Machine-learned estimates follow: all values approximate what the named method would give, and none is a calculation or measurement. Some random noise has been added.

What does ML-predicted r2SCAN give for the relaxed separation energy per unit area of Sn(100)/rhombohedral trifluoride-type AlF3(11-20) with 2.9 atoms/nm² of H between film and substrate (remark: not checked against measurements)? 0.15 J/m².
Question: For the Nb_i defect located at the Si(001)/RhGe (MnP type) boundary (remark: an idealized interface), what is the interface segregation energy (referenced to the dopant inside the semiconductor, negative if the best interface site attracts it) in ML-predicted r2SCAN? Answer: -2.18 eV.
ML-predicted HSE06 puts the interstitial detachment energy (cost of moving the added interstitial far from the cluster, all species neutral) for silicon containing the Cr_i defect attached to a single ZnV defect at 2.3 eV.
Method: ML-predicted r2SCAN+rVV10; property: film-substrate work of separation (including relaxation, with the impurity remaining on the surface where it is more stable); structure: a layer of La(111) on a substrate of anti-rutile-type Ti2N(101) with 10.5 atoms/nm² of S sandwiched between them (remark: this method has passed no lab check, and failed one on pairs that react); value: about 1.8 J/m2.
Question: For the first-neighbour pair formed by substitutional Sb on the Ge site and Cl at a site normally held by Ge in Ge (Fd-3m) (remark: all defects neutral), what is the defect-defect binding energy in ML-predicted HSE06? Answer: about 1.2 eV.
The ML-predicted HSE06 defect-pair binding energy for the Al interstitial directly beside a single N interstitial in SiGe (remark: all defects neutral) is 2.5 eV.
In the ML-predicted r2SCAN description of the Be-on-Si substitution at the plane of contact between Ta5Si3 and SiGe(001) (remark: an idealized interface), the interfacial segregation energy (energy at the preferred interface site, taking the semiconductor interior as zero) is about -1.0 eV.
Using ML-predicted HSE06, we find that the neutral complex binding energy for the nearest-neighbour configuration of an extra Mo atom between lattice sites and a single Mo atom replacing W in WS2 (P63/mmc) is 1.2 eV.
This section concerns a defect pair in SiGe with substitutional Ga on the Ge site next to substitutional Cd on the Si site (remark: all defects neutral), whose defect-pair binding energy in ML-predicted HSE06 is 0.4 eV.
For an interface between TiGe2 and Si(111) containing a substitutional Ga atom (remark: an idealized interface), the minimum segregation energy (interface minus semiconductor interior, at the most favourable site) at the ML-predicted r2SCAN level of theory is -0.9 eV.
